Machine-learning estimates, not calculations

Calculations on W(110) on K-ended KMgF3(001) (cubic perovskite structure) with surrogate r2SCAN+rVV10 (remark: this method failed a lab check: a work of adhesion's change between two substrates) yield a work of separation of 0.3 J/m².
Calculations on R-3m Bi(01-12) on C2/m In2Ge2O7(010) with surrogate r2SCAN+rVV10 (remark: this method failed a lab check: work of separation) yield a work of separation of 0.8 J/m².